Surrogate-model predictions

When PtGe (101) (Pnma)/SrF2 (111) (Fm-3m) is calculated with estimated r2SCAN+rVV10 (remark: this method failed a lab check: work of separation), the work of separation per unit area is 0.4 J m⁻².
We ran estimated r2SCAN+rVV10 on MgGeO3 (110) (C2/c)/HfO2 (111) (P21/c) and found that its work of separation per unit area is 1.2 J m⁻².
When Nb2Se9 (001) (P-1)/ZnAl2Te4 (100) (I-4) is calculated with estimated r2SCAN+rVV10, the work of separation per unit area is 0.2 J m⁻².
When ZrW2 (100) (Fd-3m)/ZnAs2 (100) (P21/c) is calculated with estimated r2SCAN+rVV10 (remark: this method failed a lab check: work of separation), the work of separation per unit area is 2.9 J m⁻².